# Predictions of a model fitted to DFT for possibly hypothetical materials (not simulated directly)

Task: estimate the ML-r²SCAN result for CaLuHf$_{2}$N$_{4}$ (P2/m).
Answer: bulk modulus B 210 GPa